Machine-learning estimates, not calculations

At the ML-predicted r2SCAN level, Ca migration by the vacancy mechanism in SiC in P63mc (4H, on C's site, paired with a vacancy of C, charge -2) shows a diffusion barrier of 4.16 eV.